Neural-network predictions:

MgBaSiO$_4$ (Pnma), calculated at 300 K / ML-r2SCAN+U / heat-capacity-weighted mean anharmonic linewidth relative to frequency (%) 3.58
HfAlGa$_3$Se$_6$O$_2$ (P-1), calculated at 300 K / ML-DFT (r2SCAN) / heat-capacity-weighted mean anharmonic linewidth relative to frequency (%) 1.68
LiIrF$_5$ (C2/c), calculated at 300 K / ML-DFT (r2SCAN) / heat-capacity-weighted mean anharmonic linewidth relative to frequency (%) 6.33
CuNbO$_4$ (C2/m), calculated at 300 K / ML-r2SCAN+U / heat-capacity-weighted mean anharmonic linewidth relative to frequency (%) 1.91
SmYO$_3$ (Pnma), calculated at 300 K / ML-r2SCAN+U / heat-capacity-weighted mean anharmonic linewidth relative to frequency (%) 6.58
KBr (Fm-3m), calculated at 300 K / ML-r2SCAN+rVV10 / heat-capacity-weighted mean anharmonic linewidth relative to frequency (%) 3.30
Ba$_2$Ti$_{16}$GaFeO$_{35}$ (C2), calculated at 300 K / ML-r2SCAN+U / heat-capacity-weighted mean anharmonic linewidth relative to frequency (%) 2.99
KPrGeSe$_4$ (P-1), calculated at 300 K / ML-r2SCAN+rVV10 / heat-capacity-weighted mean anharmonic linewidth relative to frequency (%) 3.32
Ra2SrI6 (P-62m), at 300 K / ML-r2SCAN+rVV10 / heat-capacity-weighted mean anharmonic linewidth relative to frequency (%) 5.83
Gd$_3$BS$_4$Br$_4$ (P2$_1$/c), calculated at 300 K / ML-r2SCAN+rVV10 / heat-capacity-weighted mean anharmonic linewidth relative to frequency (%) 3.28
SrFe2(SeO4)2 (P21/c), at 300 K / ML-r2SCAN+U / heat-capacity-weighted mean anharmonic linewidth relative to frequency (%) 3.17
La2SnMnO6 (P21/c), at 300 K / ML-r2SCAN+U / heat-capacity-weighted mean anharmonic linewidth relative to frequency (%) 2.98
Bi$_4$O$_5$S (Cm), calculated at 300 K / ML-r2SCAN+rVV10 / heat-capacity-weighted mean anharmonic linewidth relative to frequency (%) 6.46
NdSc(AlO$_3$)$_2$ (R-3), calculated at 300 K / ML-DFT (r2SCAN) / heat-capacity-weighted mean anharmonic linewidth relative to frequency (%) 2.08
NaYN$_2$O$_7$ (P2$_1$), calculated at 300 K / ML-DFT (r2SCAN) / heat-capacity-weighted mean anharmonic linewidth relative to frequency (%) 7.06
MnRuO3 (Cmcm), at 300 K / ML-r2SCAN+U / heat-capacity-weighted mean anharmonic linewidth relative to frequency (%) 2.28
TiO(NO$_3$)$_2$ (I-4), calculated at 300 K / ML-DFT (r2SCAN) / heat-capacity-weighted mean anharmonic linewidth relative to frequency (%) 6.09
SbTe (Fm-3m), calculated at 300 K / ML-r2SCAN+rVV10 / heat-capacity-weighted mean anharmonic linewidth relative to frequency (%) 4.70
La$_8$YTiS$_{14}$ (C2), calculated at 300 K / ML-r2SCAN+rVV10 / heat-capacity-weighted mean anharmonic linewidth relative to frequency (%) 2.13
Ba$_5$SO$_4$ (I4/m), calculated at 300 K / ML-r2SCAN+rVV10 / heat-capacity-weighted mean anharmonic linewidth relative to frequency (%) 7.78
Ca$_3$NiMnS$_6$ (R-3c), calculated at 300 K / ML-r2SCAN+U / heat-capacity-weighted mean anharmonic linewidth relative to frequency (%) 2.71
Sm$_4$O$_4$Se$_3$ (Amm2), calculated at 300 K / ML-DFT (r2SCAN) / heat-capacity-weighted mean anharmonic linewidth relative to frequency (%) 1.51
BaSrScFeO5 (C2/m), at 300 K / ML-r2SCAN+U / heat-capacity-weighted mean anharmonic linewidth relative to frequency (%) 3.46
SrYbV$_2$TcRhO$_{12}$ (P-1), calculated at 300 K / ML-DFT (r2SCAN) / heat-capacity-weighted mean anharmonic linewidth relative to frequency (%) 2.56
LiMgAlSe$_3$ (Cm), calculated at 300 K / ML-DFT (r2SCAN) / heat-capacity-weighted mean anharmonic linewidth relative to frequency (%) 0.97
RbLaS2 (R-3m, no. 166), at 300 K / ML-r2SCAN+rVV10 / heat-capacity-weighted mean anharmonic linewidth relative to frequency (%) 1.77
Gd$_{15}$BiO$_{24}$ (R3), calculated at 300 K / ML-DFT (r2SCAN) / heat-capacity-weighted mean anharmonic linewidth relative to frequency (%) 2.45
CsKMgF4 (Pmma), at 300 K / ML-DFT (r2SCAN) / heat-capacity-weighted mean anharmonic linewidth relative to frequency (%) 4.77
SrCuCdSnTe4 (I-4), at 300 K / ML-r2SCAN+rVV10 / heat-capacity-weighted mean anharmonic linewidth relative to frequency (%) 5.70
K$_2$PtS$_2$ (Immm), calculated at 300 K / ML-DFT (r2SCAN) / heat-capacity-weighted mean anharmonic linewidth relative to frequency (%) 2.08
CsMgReBr$_6$ (R-3m), calculated at 300 K / ML-r2SCAN+rVV10 / heat-capacity-weighted mean anharmonic linewidth relative to frequency (%) 4.62
K2TiSi6O15 (P21), at 300 K / ML-DFT (r2SCAN) / heat-capacity-weighted mean anharmonic linewidth relative to frequency (%) 4.45